Estimates for ideal, clean interfaces

Fm-3m Xe(100) covered by P63/mmc Zr(10-10)
functional: ML-predicted r²SCAN+rVV10
remark: this method failed a lab check: work of separation
ideal work of separation (W_sep): 0.27 J m-2